These calculated values have been blurred a little, so none is exact

approximate HSE06 gives the complex formed by a S-on-O substitution and a Mg-on-Hf substitution ($\mathrm{S_{O}}$–$\mathrm{Mg_{Hf}}$) in baddeleyite-type hafnia (remark: Mg_Hf–S_O(+4) may not be converged) a pairing energy ($\mathrm{Mg_{Hf}}^{0}$ + $\mathrm{S_{O}}^{4+}$ → ($\mathrm{Mg_{Hf}}$–$\mathrm{S_{O}}$)$^{4+}$, isolated defects minus complex) of 4.2 eV.
approximate HSE06 gives the complex formed by In on a lattice site and C on a lattice site ($\mathrm{In_{Si}}$–$\mathrm{C_{Si}}$) in silicon-I a pairing energy (Fermi level at the valence band maximum, isolated defects minus complex) of 0.96 eV.
approximate HSE06 predicts that the complex formed by an O interstitial and a W-on-In substitution ($\mathrm{O_{i}}$–$\mathrm{W_{In}}$) in c-indium(III) oxide has a pairing energy (Fermi level in the middle of the gap, isolated defects minus complex) of 0.92 eV.